Estimates for ideal, clean interfaces

surrogate r2SCAN+rVV10 predicts that Pnma Ca2Si(001) on C2/c Nb2O5(100) has a work of separation of 1.3 J/m².

surrogate r2SCAN+rVV10 gives fcc Co (111) on a cubic TiPtGe (110) substrate (remark: this method failed a lab check: work of separation) a work of separation of 4.02 J/m².

surrogate r2SCAN+rVV10 predicts that tetragonal FePt (001) on a hexagonal VB₂ (10-11) substrate has a work of separation of 5.01 J/m².

surrogate r2SCAN+rVV10 gives cubic GaAs (100) on a chalcopyrite CuAlTe₂ (001) substrate a work of separation of 1.55 J/m².